ML estimates for materials that may not exist (not first-principles results)

crystal; space group; case; functional; remark; result
Ca1 Li4 P4 Sr3 (110); Cm; -; an ML model of the study of adsorption in HSE06+D4 (starting from r²SCAN's structures); -; adsorption energy of C by HSE06+D4 3.85 eV
Ga1 O3 Sc1; Pnma; -; ML-r2SCAN; -; electronic permittivity 4.45
Pb(111) on top of TiSi(210); -; -; ML-r²SCAN+rVV10; this method failed a lab check; work of separation 1.23 J/m²
SmTi2Ir2; I4/mmm; -; ML-r2SCAN; -; shear modulus 36.1 GPa
Co4 Si7 Ta4; I4/mmm; -; ML-r2SCAN; -; plasma frequency 2.35 eV
In1 Rb5 Sn8 (0001); R-3m; from the bulk band edges; ML-r2SCAN; -; ionization energy 2.67 eV
Cu3Au(111) on top of SnO2(100); -; -; ML-r²SCAN+rVV10; this method failed a lab check; work of separation 1.19 J/m²
amorphous Ca58Ni30Al12 (at.%); -; -; ML-r2SCAN; "a learned potential made the glass; the modulus is about 15% above a fully relaxed glass's"; Young's modulus 28.4 GPa